Property summary for Al0.03Ga0.97N: ML-estimated forbidden gap, 3.48 electronvolts.
Nominal ML-estimated thermal conductivity of Zn0.96Zr0.04O: 28.3 W m⁻¹ K⁻¹
P1.92Sb0.08Pd3S8 [P-3m1]; ML-estimated band gap; 2.14 eV
YRh3 (RT): ML-estimated compression modulus = 159 GPa
Meanwhile, the ML-estimated Debye temperature θ_D of GaYb2Mn is 179 kelvins.
So the ML-estimated minimum direct gap of GeAs2H16C6Br2 is 5.62 electron volts.
Ba5(Bi7O13)2 features an ML-estimated formation enthalpy of -1.68 eV/atom.
It is well established that the ML-estimated formation enthalpy of Ag0.84Sb0.16 is 0.01 eV per atom.
The room-temperature ML-estimated melting point for SiCl is approximately 410 K.
CaIF (P4/nmm) is known to have a room-temperature ML-estimated elastic constant C33 of 47.3 GPa.
Bear in mind that Dy0.52Lu0.48VO4 has an ML-estimated band-gap energy of 3.45 electronvolts.
It is known that I0.5P0.5 has an ML-estimated band gap E_g of 2.02 electron volts.